Estimated by a model fitted to DFT

| Compound | Symmetry | System | Method | Remark | Result |
|---|---|---|---|---|---|
| monoclinic HfO2 | - | lithium-oxygen pair (Li_i–O_i) | estimated HSE | - | binding energy (positive if they attract) (Li_i(+1) + O_i(0) → Li_i–O_i(+1)) 0.25 eV |
| Ru | - | ruthenium-vacancy-assisted migration of ruthenium-site chromium | estimated r²SCAN | - | migration barrier 2.17 eV |
| 3C-SiC | - | interstitial calcium (Ca_i) diffusion, +2 charge state | ML-HSE | - | migration barrier 2.07 eV |
| h-BN | - | indium-antimony pair (InB–SbB) | surrogate HSE | shallow levels aren't counted | transition level above valence band (+2/+1) 2.17 eV |
| fluorite CaF2 | - | nitrogen-oxygen pair (NF–OF) | ML-HSE | - | binding energy (positive if they attract) (N_F(+3) + O_F(+1) → N_F–O_F(+4)) 0.42 eV |
| β-Si3N4 | - | strontium-vacancy pair (SrSi–VSi) | ML-HSE | - | binding energy (positive if they attract) (Sr_Si(-2) + v_Si(-3) → Sr_Si–v_Si(-5)) -0.77 eV |
| monoclinic ZrO2 | - | fluorine-indium pair (FO–InZr) | ML-predicted HSE | shallow levels aren't counted | transition level above valence band (0/-2) 5.01 eV |
| Si | - | cadmium-manganese pair (Cd_Si–Mn_i) | ML-HSE | - | binding energy (positive if they attract) (Fermi level at the valence band's top) 1.15 eV |
| GaN | - | germanium-iodine pair (GeGa–IN) | ML-estimated HSE | - | binding energy (positive if they attract) (Fermi level at mid-gap) -1.18 eV |
| monoclinic ZnGaInO4 | No. 10 | beryllium-magnesium pair (BeZn–MgZn), an ordered alloy | surrogate HSE | shallow levels aren't counted | transition level above valence band (+1/0) 0.31 eV |
| diamond (C) | - | bismuth-tellurium pair (BiC–TeC) | ML-HSE | - | binding energy (positive if they attract) (Bi_C(-1) + Te_C(0) → Bi_C–Te_C(-1)) 1.24 eV |
| θ-Al2O3 | - | interstitial cobalt (Co_i) diffusion, +1 charge state | estimated HSE | - | migration barrier 0.3 eV |
| AlN | - | potassium-oxygen pair (K_Al–O_i) | ML-estimated HSE | - | binding energy (positive if they attract) (K_Al(+1) + O_i(0) → K_Al–O_i(+1)) 1.55 eV |
| 2H-WSe2 | P63/mmc | Cl on Se's site next to interstitial Co | ML-predicted HSE | shallow levels aren't counted | transition level above valence band (+2/+1) 0.8 eV |
| tungstenite (WS2) | No. 194 | silicon-zinc pair (SiW–ZnW) | surrogate HSE | - | binding energy (positive if they attract) (Si_W(-1) + Zn_W(-2) → Si_W–Zn_W(-3)) -0.39 eV |
| cubic Sc2O3 | - | tellurium-zirconium pair (TeO–ZrSc) | ML-predicted HSE | shallow levels aren't counted | transition level above valence band (+3/+1) 1.64 eV |
| cubic Y2O3 | No. 206 | scandium-selenium pair (ScY–SeO) | ML-estimated HSE | - | binding energy (positive if they attract) (Sc_Y(+1) + Se_O(+2) → Sc_Y–Se_O(+3)) 0.78 eV |
| alpha-quartz SiO2 | P3221 | Ga on Si's site next to interstitial Fe | estimated HSE | shallow levels aren't counted | transition level above valence band (0/-1) 5.57 eV |